ordered Cd0.75Hg0.25Te (P63mc)
functional: ML-r2SCAN+rVV10
enthalpy of formation: -0.4 eV per atom

Mo3Fe2ZnC (Fd-3m)
functional: ML-r2SCAN
enthalpy of formation: 0.0 eV per atom

BaZrC2O7 (P21/c)
functional: ML-r2SCAN
enthalpy of formation: -2.6 eV per atom

Ga2SnTe (P-4m2)
functional: ML-r2SCAN+rVV10
enthalpy of formation: -0.2 eV per atom

GdYGa22N24 (P-43m)
functional: ML-r2SCAN+rVV10
enthalpy of formation: -0.7 eV per atom

Zn2HfC3 (Immm)
functional: ML-r2SCAN
enthalpy of formation: -0.1 eV per atom

Ba3Sm2O6 (R-3c)
functional: ML-r2SCAN
enthalpy of formation: -3.2 eV per atom

CuPS2 (C2/c)
functional: ML-r2SCAN+rVV10
enthalpy of formation: -0.2 eV per atom